Surrogate-model predictions

formula, system, theory, remark, ε(+2/0) measured down from the conduction band edge [eV]
4H-SiC, "extra, interstitial Na atom beside an extra, interstitial F atom", ML-estimated HSE06, shallow levels aren't counted, 2.57